{"formula": "SiAsSe₃", "sg": "R3̄, no. 148", "xc": "ML-HSE06", "ε_inf": 7.9}
{"formula": "P3̄m1 NiTe₂(0001)/Fm3̄m LiI(100) interface", "xc": "ML-r2SCAN+rVV10 with HSE06 band edges", "remark": "this method failed a lab check", "Schottky barrier to the conduction band [eV]": 3.4}